Note: every value here is a machine-learned estimate of the named method's result; none was calculated or measured. Some random noise has been added.

The impurity-modified work of separation for Bi (0001) in contact with Pd2Si (10-11) across an interface containing sulfur impurities at 7.0e14 cm⁻² (remark: not checked against measurements), according to ML-estimated DFT (r2SCAN), is 0.1 J m⁻².
The predicted relaxed work of separation (cost per unit area of detaching the film, with the impurity on the more favourable face) for the Cr (110)-on-KCl (110) interface carrying silicon at a dose of 1.1e15 cm^-2 (remark: not checked against measurements), using ML-estimated DFT (r2SCAN), is 0.16 J m⁻².
Next is the Ru (0001)/baddeleyite-structured HfO2 (-111) junction incorporating a sheet density of 6.9e14 zirconium atoms per cm² (remark: not checked against measurements), where ML-estimated DFT (r2SCAN) puts the work of separation at 1.52 J m⁻².
The ML-estimated DFT (r2SCAN) relaxed work of separation (cost per unit area of detaching the film, with the impurity on the more favourable face) for the Ta (110)/tetragonal zirconia-structured ZrO2 (101) boundary decorated with 0.89 ML of sulfur (remark: not checked against measurements) is 0.02 J m⁻².
This section concerns V2C (110) covered first with fluorine at an areal density of 5.5 nm^-2 and then with Ag (001) (remark: not checked against measurements), whose separation energy per unit area (after relaxation, impurity kept on the side that minimizes the energy) in ML-estimated DFT (r2SCAN) is 0.8 J m⁻².
The ML-estimated DFT (r2SCAN) result for the relaxed work of separation (cost per unit area of detaching the film, with the impurity on the more favourable face) of Pd (001) on W2C (111) with 3.1e14 atoms/cm² of phosphorus where the two meet (remark: not checked against measurements) is 3.0 J m⁻².
For the relaxed separation energy per unit area of the NiAl (110)/WB (112) boundary decorated with carbon at a coverage of 0.60 ML (remark: not checked against measurements), ML-estimated DFT (r2SCAN) yields 2.2 J m⁻².
